Hf4N2O (P63mc, hexagonal) by ML-r2SCAN -> modulus of rigidity 128 GPa
YGa/Ga2AsP(110) by ML-r2SCAN -> interface energy -0.5 J/m2